Machine-learning estimates (not first-principles results):

an ML model of the study of adsorption in HSE06 (starting from r2SCAN's structures) gives the (110) surface of Na3LaY2Se6 in C2/m an E_ads of CH₃ (HSE06) of 1.71 eV. ML-DFT (r2SCAN) predicts that the (10-10) facet of hexagonal MgZnGa in P6₃mc has an OH adsorption energy (r2SCAN) of -1.54 eV. ML-RPBE predicts that the (311) surface of Ta4Pd3WSi16 in P222 has a DFT-RPBE adsorption energy E_ads of O of -1.06 eV. ML-RPBE predicts that the (101) facet of orthorhombic PtAs₂ in Pnnm has a CO adsorption energy (RPBE) of -0.76 eV. ML-RPBE predicts that the (100) surface of NPd2Al3 in Fd-3m has a DFT-RPBE adsorption energy E_ads of N of 0.45 eV. ML-RPBE gives the (10-10) facet of hexagonal In₂GaGe₂ in P6₃/mmc a DFT-RPBE adsorption energy E_ads of H of 0.13 eV. an ML model of the study of adsorption in HSE06+D4 (starting from r2SCAN's structures) predicts that the (11-20) facet of hexagonal V₃ZnZr₄ in P-6m2 has a CO adsorption energy (HSE06+D4) of -3.49 eV. ML-DFT (r2SCAN) predicts that the (11-22) facet of hexagonal Sc₂As₃ in P6₃/mmc has a hydrogen adsorption energy calculated with the r²SCAN functional of -0.28 eV.